formula & space group & case & theory & remark & result \\
\hline
KCu$_{2}$VSe$_{4}$ & Ama2 & vanadium on the copper site & ML-r2SCAN+rVV10 with HSE06 band edges & further charges may be stable & (0/-) acceptor level above the valence band 1.28 eV \\
K2Rb2ZrTiO6 & P212121 & - & ML-r²SCAN & - & κ$_{L}$ (avg., isotopically pure, 300 K, r2SCAN-BTE) 0.79 W m-1 K-1 \\
Ag$_{2}$CdGeS$_{4}$ & Pmn2$_{1}$ & cadmium-site promethium, in the growth that favours it most & ML-r2SCAN with HSE06 band edges & further charges may be stable & formation energy (E$_{F}$ = E$_{g}$/2) 0.94 eV \\
monolayer SnS2 on Hf(10-10) & - & - & ML-r2SCAN+rVV10 & - & unrelaxed work of separation W$_{sep}$ 8.85 J/m^2 \\